Estimates, from a fitted model

Columns: ML-estimated high-frequency dielectric constant; ML-estimated band gap E_g [eV]; ML-estimated static dielectric constant; ML-estimated atomic volume [Å³ per atom]; ML-estimated formation enthalpy [eV/atom]
CdAs₀.₀₄Te₀.₉₆ | 7.4 1.37 11 33 -0.49
KC₃ | 2.81 3.93 5.3 18.7 0.11
La₂Si₁₁Ni₆O₃₁ | 3.01 4.76 7.6 11.3 -2.77
Ag₆Fe₄Ba₅S₁₂ | 6.5 1.15 15 23 -1.15
Li₂TaBPdO₆ | 3.92 2.42 11 10.7 -2.39
CaHg2Sb2 | 16.6 0.17 27 28 -0.39
Cr₂BaS₄ | 7.1 1.46 12 21 -1.38
K2V2CuO7 | 3.36 1.94 8 15.5 -2.19
C6O5N4Br2 | 2.77 4.27 3.5 16.1 -0.16
P63mc Al0.52Ga0.48N | 4.56 4.58 9 10.9 -1.21
Mn₆Sr₃As₇Bi | 12.0 0.50 20 23 -0.71
Al₆Sr₃B₇PO₂₅ | 2.38 6.60 6.0 12.7 -3.14
NbLiSiO₅ | 3.68 4.42 19 11.6 -2.93
Al₀.₈₆Ga₀.₁₄N | 4.27 5.50 9 10.6 -1.52
OCl₂ | 3.81 2.77 4.1 22 0.02